Machine-learning estimates, not calculations

Q: What does ML-r²SCAN+rVV10 give for R3̄m Al₄C₃(0001)/P4/mbm RbAlF₄(100)?
A: The work of separation is 0.5 J/m².